Approximate values from a learned model:

ML-r2SCAN predicts that Sn3InZr2 in Cmmm, #65 has a reflectance (450 nm) of 55 %.